BiScHfGeSe6 (Pmn21) was studied in ML-DFT-HSE06, where its predicted Eg^dir equals 1.5 eV.

Within ML-HSE06+D3, H7C8SN (Cm) is found to have a predicted Eg^dir of 3.9 eV.

Mg3ZnTe4 (P-43m) was studied in ML-DFT-r2SCAN, where its predicted Eg^dir equals 2.5 eV.

K2Na3B7H26 (Cmmm) was studied in ML-DFT-r2SCAN, where its predicted Eg^dir equals 6.7 eV.

Fr2Rb3NaBr6 (P-1) was studied in ML-r2SCAN+rVV10, where its predicted Eg^dir equals 4.4 eV.

Rb3Na3Ce2Y4S12 (C2/m) was studied in ML-r2SCAN+rVV10, where its predicted Eg^dir equals 0.7 eV.

Within ML-r2SCAN+U+rVV10, W2NiO7 (P21/c, monoclinic) is found to have a predicted Eg^dir of 2.7 eV.

BaRbPS4 (P21/m, monoclinic) was studied in ML-r2SCAN+rVV10, where its predicted Eg^dir equals 2.9 eV.